non-crystalline S43In29B17Au11 (mass density 2.721 g cm⁻³) / ML-r2SCAN+rVV10 (remark: a learned potential made the glass; the potential biases the coordination) / average atomic coordination 3.6
amorphous silicon-boron-carbon-hydrogen (22 at.% Si, 36 at.% B, 16 at.% C and 26 at.% H, 1.909 g/cc) / ML-r2SCAN+rVV10 (remark: a learned potential made the glass; the potential biases the coordination) / average atomic coordination 4.5
amorphous Bi$_{0.22}$As$_{0.39}$Te$_{0.23}$S$_{0.16}$ / ML-r2SCAN+rVV10 (remark: a learned potential made the glass) / average atomic coordination 3.0
amorphous Al$_{0.7}$C$_{0.24}$H$_{0.06}$ (2.696 g/cc) / ML-r2SCAN+rVV10 (remark: a learned potential made the glass; the potential biases the coordination) / average atomic coordination 5.0
amorphous Ti$_{0.32}$Ge$_{0.68}$ / ML-DFT (r2SCAN) (remark: a learned potential made the glass) / average atomic coordination 8.2
amorphous P91O9 at 2.329 g/cm³ / ML-r2SCAN+rVV10 (remark: a learned potential made the glass; the potential biases the coordination) / average atomic coordination 3.3
amorphous Ge$_{0.22}$Sb$_{0.45}$Se$_{0.33}$ / ML-r2SCAN+rVV10 (remark: a learned potential made the glass) / average atomic coordination 3.0
amorphous As41Te37Se22 / ML-r2SCAN+rVV10 (remark: a learned potential made the glass) / average atomic coordination 2.4
amorphous Sb10Sn7Ge83 / ML-r2SCAN+rVV10 (remark: a learned potential made the glass) / average atomic coordination 4.2
amorphous Cu$_{0.71}$Zr$_{0.16}$Ta$_{0.13}$ / ML-DFT (r2SCAN) (remark: a learned potential made the glass) / average atomic coordination 12.1
amorphous Ni$_{0.92}$Nb$_{0.04}$B$_{0.04}$ / ML-DFT (r2SCAN) (remark: a learned potential made the glass) / average atomic coordination 12.2
amorphous Ca78Ti15Mg7 / ML-DFT (r2SCAN) (remark: a learned potential made the glass) / average atomic coordination 12.2